an ML model of a dielectric-dependent hybrid+SOC predicts that the AgNbO3/KNbO3 heterojunction, coherently strained to (001)-oriented Y0.5Bi0.5Ga0.25Lu0.75O3 (remark: this method failed a lab check) has a valence band offset (AgNbO3 relative to KNbO3) of 0.56 eV. an ML model of a dielectric-dependent hybrid+SOC gives PbZr0.25Sn0.75O3/AgSbO3 on Sr0.5Pb0.5SnO3(001) (remark: this method failed a lab check) a valence band offset (PbZr0.25Sn0.75O3 relative to AgSbO3) of -0.04 eV. an ML model of a dielectric-dependent hybrid+SOC gives the β-(In0.125Ga0.875)2O3/β-Al1.25In0.25Ga0.5O3 heterojunction, coherently strained to (010)-oriented β-Ga2O3 (remark: this method failed a lab check) a valence band offset (β-In0.25Ga1.75O3 relative to β-Al1.25In0.25Ga0.5O3) of 0.10 eV. an ML model of a dielectric-dependent hybrid+SOC predicts that the KTa0.25Nb0.75O3/TlNbO3 heterojunction, coherently strained to (001)-oriented SrTiO3 (remark: this method failed a lab check) has a valence band offset (KTa0.25Nb0.75O3 relative to TlNbO3) of -0.99 eV. an ML model of a dielectric-dependent hybrid+SOC predicts that SrHfO3/Ba0.5Pb0.5SnO3 on Ca0.5Pb0.5Zr0.5Sn0.5O3(001) (remark: this method failed a lab check) has a valence band offset (SrHfO3 relative to Ba0.5Pb0.5SnO3) of -0.46 eV. an ML model of a dielectric-dependent hybrid+SOC predicts that the PbHf0.25Ti0.75O3/YScO3 heterojunction, coherently strained to (001)-oriented CaHf0.25Sn0.75O3 (remark: this method failed a lab check) has a valence band offset (PbHf0.25Ti0.75O3 relative to YScO3) of 0.99 eV. an ML model of a dielectric-dependent hybrid+SOC predicts that the Sr0.5Pb0.5HfO3/KTaO3 heterojunction, coherently strained to (001)-oriented SrTiO3 (remark: this method failed a lab check) has a valence band offset (Sr0.5Pb0.5HfO3 relative to KTaO3) of 1.20 eV. an ML model of a dielectric-dependent hybrid+SOC predicts that the β-AlGaO3/β-AlIn0.5Ga0.5O3 heterojunction, coherently strained to (010)-oriented β-Al0.75Ga1.25O3 (remark: this method failed a lab check) has a valence band offset (β-AlGaO3 relative to β-AlIn0.5Ga0.5O3) of -0.02 eV. an ML model of a dielectric-dependent hybrid+SOC predicts that K0.5Ag0.5TaO3/LaSc0.25Y0.75O3 on KTaO3(001) (remark: this method failed a lab check) has a valence band offset (K0.5Ag0.5TaO3 relative to LaSc0.25Y0.75O3) of 0.23 eV. an ML model of a dielectric-dependent hybrid+SOC predicts that the KTa0.75Sb0.25O3/La0.5Y0.5ScO3 heterojunction, coherently strained to (001)-oriented CaHfO3 (remark: this method failed a lab check) has a valence band offset (KTa0.75Sb0.25O3 relative to La0.5Y0.5ScO3) of -0.32 eV. an ML model of a dielectric-dependent hybrid+SOC predicts that Ba0.5Sr0.5HfO3/K0.5Na0.5SbO3 on PrScO3(001) (remark: this method failed a lab check) has a valence band offset (Ba0.5Sr0.5HfO3 relative to K0.5Na0.5SbO3) of 0.01 eV. an ML model of a dielectric-dependent hybrid+SOC predicts that the KTa0.5Sb0.5O3/LaScO3 heterojunction, coherently strained to (001)-oriented Sr0.5Pb0.5SnO3 (remark: this method failed a lab check) has a valence band offset (KTa0.5Sb0.5O3 relative to LaScO3) of -0.33 eV. an ML model of a dielectric-dependent hybrid+SOC gives the CaSnO3/BiAl0.5Y0.5O3 heterojunction, coherently strained to (001)-oriented CaHf0.75Ge0.25O3 (remark: this method failed a lab check) a valence band offset (CaSnO3 relative to BiAl0.5Y0.5O3) of -1.48 eV. an ML model of a dielectric-dependent hybrid+SOC gives the β-(Al0.75Ga0.25)2O3/β-(Al0.75In0.25)2O3 heterojunction, coherently strained to (001)-oriented β-Ga2O3 (remark: this method failed a lab check) a valence band offset (β-Al1.5Ga0.5O3 relative to β-Al1.5In0.5O3) of -0.04 eV. an ML model of a dielectric-dependent hybrid+SOC predicts that BiAlO3/La0.5Bi0.5GaO3 on KTaO3(001) (remark: this method failed a lab check) has a valence band offset (BiAlO3 relative to La0.5Bi0.5GaO3) of -0.05 eV. an ML model of a dielectric-dependent hybrid+SOC predicts that β-AlGaO3/β-Al1.5In0.5O3 on β-Al1.25Ga0.75O3(001) (remark: this method failed a lab check) has a valence band offset (β-AlGaO3 relative to β-Al1.5In0.5O3) of 0.02 eV.